Crystal & Symmetry & System & Theory & Surface energy [J/m²] \\
\hline
Zr$_{2}$N$_{3}$C (101) & Fmmm & - & ML-r2SCAN meta-GGA & 1.03 \\
NbCuO$_{2}$ (10-10) & P6$_{3}$/mmc & - & ML-r2SCAN meta-GGA & 1.23 \\
Sr$_{3}$Mn$_{2}$FeO$_{9}$ (0001) & P-3m1 & - & ML-r2SCAN meta-GGA & 1.38 \\
Nb$_{15}$LuCu$_{16}$O$_{48}$ (01-12) & R3 & - & ML-r2SCAN meta-GGA & 0.83 \\
HfVTc (301) & Imma & - & ML-r2SCAN meta-GGA & 2.99 \\
Pt2NiSc & P4/mmm & (111) surface & ML-r2SCAN+rVV10 & 2.18 \\
Hf$_{3}$C$_{2}$S (0001) & P6$_{3}$/mmc & - & ML-r2SCAN meta-GGA & 1.56 \\
LuTa4Ga8 & I4/mmm & (001) surface & ML-r2SCAN meta-GGA & 1.70 \\